Rough figures, taken from calculations and perturbed at random.

Checked the approximate DFT-HSE06 (0/−1) CTL above the VBM for the Si_B–N_B pair in h-boron nitride (remark: the host may rearrange around N_B–Si_B(0); the host may rearrange around N_B–Si_B(-1)) and got 3.6 eV.
The approximate DFT-r2SCAN prediction for the (0/−1) CTL above the VBM of the v_W–v_S pair in 2H-tungsten disulfide (remark: a lower state of v_S–v_W(-1) may be missing) is 0.0 eV.
If approximate DFT-r2SCAN is used for Hf on Al's site next to interstitial N in wurtzite AlN (P63mc), the resulting (+2/+1) CTL above the VBM is about -0.6 eV.
Estimated (0/−1) CTL above the VBM for Al on B's site next to Mg on B's site in h-BN (P63/mmc) (remark: Al_B–Mg_B(0) has rearranged away from the named sites; Al_B–Mg_B(-1) is lower with its parts further apart) (approximate PBE0): about 1.72 eV.
The approximate DFT-HSE06 result for the (−1/−2) CTL above the VBM of the Hf_Al–Ge_Al pair in sapphire (alumina) is 6.7 eV.
The approximate PBE0 (0/−1) CTL above the VBM for the v_O–Si_Hf pair in monoclinic hafnium oxide (P2_1/c, #14) is about 4.72 eV.
If approximate DFT-HSE06 is used for the N_i–Sc_Al pair in w-aluminum nitride, the resulting (0/−1) CTL above the VBM is about 2.94 eV.
Property: (+4/+2) CTL above the VBM; system: the Ta_Zr–Cl_O pair in baddeleyite (zirconia); approximate DFT-HSE06 value: 0.43 eV.
For a system consisting of the Ga_Al–Ca_Al pair in α-alumina (R-3c, #167) (remark: some electrons of Ca_Al–Ga_Al(-3) may be the host's own), the approximate DFT-r2SCAN (−1/−3) CTL above the VBM is 7.24 eV.
The entry for the Mg_Al–Mg_Al pair in α-alumina records the approximate PBE0 (+1/0) CTL above the VBM as 0.79 eV.
When the N_O–Al_Zr pair in monoclinic ordered Hf0.5Zr0.5O2 (Pc, #7, chemically ordered alloy) is treated with approximate DFT-r2SCAN, the (+1/−1) CTL above the VBM is about 1.24 eV.
Approximate DFT-r2SCAN (+2/+1) CTL above the VBM for a defect pair of the F interstitial and a substitutional vanadium impurity at the Si site in 4H-silicon carbide: about 0.40 eV.
Note that the approximate DFT-r2SCAN (+1/0) CTL above the VBM for the v_Ga–Si_Ga pair in hexagonal gallium nitride is 0.24 eV.
Going by approximate DFT-HSE06, the (0/−1) CTL above the VBM for Cl on S's site next to interstitial H in 2H-MoS2 (P63/mmc) should be about 0.8 eV.
The approximate DFT-HSE06 prediction for the (−1/−2) CTL above the VBM of the Mg_B–Be_B pair in hexagonal boron nitride (remark: Be_B–Mg_B(-1) has rearranged away from the named sites; Be_B–Mg_B(-2) has rearranged away from the named sites) is 2.75 eV.
Within the approximate PBE0 approximation, the (+1/0) CTL above the VBM for the Y_Hf–N_O pair in ferroelectric orthorhombic hafnium oxide takes the value about 2.1 eV.
Our approximate DFT-r2SCAN estimate of the (0/−1) CTL above the VBM for the v_C–Cl_C pair in 4H-silicon carbide (remark: Cl_C–v_C(0) has rearranged away from the named sites; Cl_C–v_C(-1) has rearranged away from the named sites) is 2.6 eV.
